Estimates, from a fitted model

# ML-estimated fundamental gap [eV]; ML-estimated static dielectric constant; ML-estimated rigidity modulus [GPa]; ML-estimated highest Γ-point phonon frequency [cm⁻¹]
MnEu₂Si₂Se₆O: 2.23 10 19.4 612
Cd₆PS₅Cl: 2.10 12 19.0 408
YAlN₂ (yttrium aluminum nitride): 3.69 16 72 764
Cr2Hg3I3Cl9: 2.18 7.7 8.6 356
Cs₀.₂Rb₀.₈SnI₃ (cesium rubidium tin iodide): 1.56 22 6.9 114
Li₀.₄₂Zn₀.₅Ge₁.₅Ga₀.₅₈N₃: 3.33 10 92 836
Na₃Co(BO₂)₅: 3.35 6.0 31.7 1402
Na4Hf3S14: 2.45 11 18.1 455
AgBS₂: 3.36 8 22.8 716
CsZn4Y5Te12: 1.30 13 17.6 217
Fd-3m Si₀.₇C₀.₃: 1.24 12 116 775
Cd₀.₉₉Cu₀.₀₁S (cadmium copper sulfide): 2.41 9 17.4 288
SrTl9Te6: 0.56 41 13.6 126
Cd₂.₉Zn₀.₁BeTe₄ (cadmium zinc beryllium telluride): 2.02 10 18.1 425
P-6m2 Mo₀.₃S₂W₀.₇: 2.08 12 41.5 466
Mg₂.₇Mn₀.₃CdTe₄ (magnesium manganese cadmium telluride) (F-43m): 2.60 8 12.4 267